Machine-learning estimates, not calculations

polar orthorhombic HfO2 [Pca21, No. 29], pair made of a hafnium vacancy and a substitutional cadmium impurity at the hafnium site (V_Hf–Cd_Hf); ML-estimated HSE06 hybrid DFT; pair binding energy ((Cd_Hf–V_Hf)′′′′′′ formed from Cd_Hf′′ + V_Hf′′′′, positive = bound): -0.96 eV
ordered Hf0.5Zr0.5O2 [Pc, No. 7], pair made of an iron interstitial defect and a substitutional lanthanum impurity at the zirconium site (Fe_i–La_Zr), atomically ordered alloy; ML-predicted HSE06 hybrid DFT (remark: shallow levels aren't counted); (-/3-) charge transition level above the VBM: 5.32 eV
Si, pair made of substitutional indium and substitutional beryllium (In_Si–Be_Si); ML-HSE06 hybrid DFT; pair binding energy ((Be_Si–In_Si)′′ formed from Be_Si′′ + In_Si×, positive = bound): 0.43 eV
4H-SiC, pair made of a vanadium interstitial defect and a substitutional titanium impurity at the silicon site; ML-predicted HSE06 hybrid DFT (remark: shallow levels aren't counted); (0/-) charge transition level below the CBM: 0.46 eV